Within ML-r2SCAN0, Lu6Sc5CO17N (space group Cm, #8) is found to have a ΔE_f of -3.54 eV atom⁻¹.